Machine-learning estimates, not calculations

estimated HSE predicts that W migration by the interstitial mechanism in HfO2 (Pca21) (polar orthorhombic, charge +3) has a migration barrier of 2.97 eV.
ML-predicted HSE gives a S_{Si}-O_{C} pair in β-silicon carbide an association energy (> 0 is attractive) for n-type limit, EF = Ec of 2.5 eV.